Estimates from a network trained on simulations for known or invented materials (not first-principles results):

compound  symmetry  theory  result
TiN (100)/ML ZrSe2 contact  -  ML-r2SCAN+rVV10  unrelaxed work of separation 1.0 J/m²
GeIn12Y2Zn(101)  P4/mmm, tetragonal  ML-DFT-PBEsol  work function 4.0 eV